These calculated values have been blurred a little, so none is exact.

Note that the approximate r²SCAN metastable E(+1/0) - E_VBM for a Ge–Y defect pair (GeLa–YLa) in A-La2O3 is about 2.92 eV.
Modelling a vacancy–vacancy defect pair (VO–VO) in quartz-type GeO2 (remark: v_O–v_O(+4) may not be converged; v_O–v_O(+2) may not be converged) with approximate HSE06, one finds that the E(+4/+2) - E_VBM is about 2.30 eV.
The approximate HSE06 result for the E_b for n-type limit, E_F = E_c (energy released on pairing) of a Ca–Ti defect pair (CaAl–TiAl) in sapphire (Al2O3) is about -0.18 eV.
If approximate HSE06 is used for Ga on Al's site next to interstitial O in alpha-Al2O3 (R-3c), the resulting E_b for neutral defects (energy released on pairing) is about 0.77 eV.
The entry for In for Si in plane 3 (site 1, with 4 Si as neighbours) at a contact of amorphous Ti0.50Si0.50 on Si, sample 11 records the approximate HSE06 (VASP, unrelaxed, k points: 2, spin orbit: False) n-SBH change as 0.3 eV.
We consider sample 4 of the C-doped a-Ti0.62Si0.38/Si contact (dopant on Si site 11 of the film, coordination shell of 9 Ti), for which the approximate HSE06 + spin-orbit coupling n-SBH change is 0.04 eV.
Note that the approximate r2SCAN (Ansatz, relaxing) grain boundary segregation energy per defect for a Σ3(112) grain boundary in Cu with C in hole 1 and S for its roomy atom and its tight atom taken out is about -0.75 eV.
With exchange and correlation described by approximate r2SCAN+rVV10, the W_sep for tetragonal Ca4P2O(101)/orthorhombic Ag3PSe4(010) is about 0.97 J/m2.
The E_b for neutral defects (energy released on pairing) obtained with approximate HSE06 for Sn on Ge's site next to a vacancy of Ge in diamond-cubic Ge (Fd-3m) is about 0.5 eV.
The table lists the approximate HSE06 bulk-to-interface segregation energy ΔE_seg (GaAs bulk reference) for interstitial oxygen at the interface of GaAs grown on (110)-oriented germanium (1.46×10¹⁴ atoms/cm²) as about -0.6 eV.
With approximate r²SCAN, the Gibbs free energy of grain boundary segregation for Si in Al at 650 K is -0.4 eV.
For the Cd–vacancy pair moving on the Zn sublattice in zinc-blende ZnS (q=-2), we find the approximate HSE06 E_mig for 3D diffusion to be 1.46 eV.
In the case of a vacancy of O next to interstitial H in monoclinic HfO2 (P21/c) (remark: the atom fills the vacancy), the E(+3/+1) - E_VBM from approximate HSE06 is about 1.52 eV.
The binding energy of the solute-vacancy pair (positive when bound) obtained with approximate r²SCAN for Re migration by the vacancy mechanism in Au (Fm-3m, fcc, on Au's site, paired with a vacancy of Au) is 0.11 eV.
